Rough figures, taken from calculations and perturbed at random.

For Al alloyed with Rh (T = 900 K), we find the approximate r2SCAN meta-GGA free energy of segregation to grain boundaries to be about -0.6 eV.
Evaluating the free energy of segregation to grain boundaries for Ni alloyed with Fe (T = 600 K) with approximate r2SCAN meta-GGA gives -0.1 eV.
We consider I in Ti at 500 K, for which the approximate r2SCAN meta-GGA free energy of segregation to grain boundaries is about -0.43 eV.
The value we adopt for the approximate r2SCAN meta-GGA free energy of segregation to grain boundaries of Mo alloyed with Ta (T = 650 K) is -0.3 eV.
If approximate r2SCAN meta-GGA is used for Co alloyed with S (T = 700 K), the resulting free energy of segregation to grain boundaries is -1.25 eV.
In the case of the Mn impurity in HCP Co at T = 850 K, the free energy of segregation to grain boundaries from approximate r2SCAN meta-GGA is -0.16 eV.
